Within ML-r2SCAN shifted to the HSE06 gap, Cs1 O3 Sb1 in Pn-3 is found to have a linear absorption coefficient (direct transitions, 589 nm) of 0.0 per μm.
Within ML-r2SCAN shifted to the HSE06 gap, CaZnF4 in I4/mcm is found to have a static electronic birefringence of 0.0064.
Within ML-DFT-r2SCAN, Ni1 Rh1 Zr2 in Amm2 is found to have an interband part of Im ε(ω) at a photon energy of 1 eV of 38.1.
Within ML-DFT-r2SCAN, Cd2 O4 Pb1 in Pbam (at 300 K) is found to have a lattice component of thermal conductivity (κ_l) of 5.0 W/mK.